compound & symmetry & functional & static dielectric constant \\
\hline
indium aluminum arsenide InAl7As8 & F-43m, #216 & ML-DFT (r2SCAN) & 10.7 \\
calcium magnesium zinc fluoride CaMgZnF6 & P-31c, #163 & ML-DFT (r2SCAN) & 6.41 \\